Throughout this document, values are a machine-learned model's estimates of what the named functional would produce, not calculations or measurements. Some random noise has been added.

Within estimated r²SCAN, the interface segregation energy for the Bi_Ge substitutional defect placed at the Be-on-Ge(111) interface (remark: an idealized interface) comes to about -0.34 eV.
Within estimated HSE06, the total complex binding energy (summed formation energies of the neutral constituents minus that of the neutral cluster) for a vacancy with two S and two Ge on neighbouring lattice sites in Si-I comes to 6.7 eV.
Question: For S on O's site next to interstitial O in InGaZnO4 (P2/m, an ordered alloy), what is the complex binding energy for neutral pair from neutral constituents (positive means attraction) in estimated HSE06? Answer: 0.0 eV.
As for a defect pair of an As vacancy and a Pd interstitial in cubic boron arsenide, the association energy (positive if bound) for neutral pair from neutral constituents with estimated HSE06 comes out at 5.5 eV.
Modelling the Fe(110)-on-RuSi(110) interface carrying 4.2e14 fluorine atoms per square centimetre (remark: not checked against measurements) with estimated r²SCAN, one finds that the work of separation (relaxed, with the impurity staying on whichever surface gives the lower energy) is 2.2 J/m².
The estimated HSE06 binding energy (energy released on pairing) for neutral pair from neutral constituents for As on Si's site next to S on Si's site in diamond cubic Si (Fd-3m) is 1.0 eV.
As for the dopant-decorated vacancy P2V in α-germanium with a single zinc interstitial attached (remark: all defects neutral), the interstitial trapping energy with estimated HSE06 comes out at about 4.5 eV.
The estimated r²SCAN+rVV10 prediction for the work of separation after relaxation of a film of Pt(111) on SrF2(110) with 0.36 ML of fluorine at the interface (remark: this method failed a lab check: a work of adhesion's change between two substrates) is about 0.74 J/m².
The estimated r²SCAN value of the segregation energy (minimum dopant energy over interface sites minus its energy within the semiconductor) for an interface between Na (bcc) and Si(110) containing one zinc atom in an interstitial position (remark: an idealized interface) is -2.3 eV.
This section concerns Sn (white tin) on SiGe(100) with the Ti_i defect at the interface (remark: an idealized interface), whose minimum segregation energy (interface minus semiconductor interior, at the most favourable site) in estimated r²SCAN is about -0.7 eV.
The short answer is that the estimated HSE06 incremental binding energy (separate cluster and interstitial minus the combined complex, all neutral) for interstitial chlorine added to a dopant-vacancy complex of composition S2V in diamond-cubic germanium is about 2.9 eV.
